Estimated by a model fitted to DFT

According to ML-HSE06, the N_Ga-Ni_i complex in wurtzite GaN has a complex binding energy for total charge +2 of 0.96 eV.

According to ML-HSE06, the Nb_Al substitutional defect and Nb occupying one Al site side by side in alpha-Al2O3 (R-3c) has an energy released by the reaction Nb_Al(+2) + Nb_Al(+2) → Nb_Al–Nb_Al(+4) of -1.43 eV.

According to ML-HSE06, a potassium interstitial beside nitrogen in place of one oxygen atom in monoclinic ZrO2 (P21/c) has a binding energy of the pair in charge state 0 of 0.36 eV.

At the surrogate HSE06 level, B substituting for La in the first coordination shell of one Fe atom in place of a host La atom in hexagonal La2O3 (remark: shallow levels aren't counted) shows a +3/+2 level below the conduction band minimum of 4.85 eV.